Cmcm Nb2B3(010) on Pnma LaRhO3(001) by ML-r²SCAN+rVV10 with HSE06 band edges (remark: this method failed a lab check) -> n-SBH 0.89 eV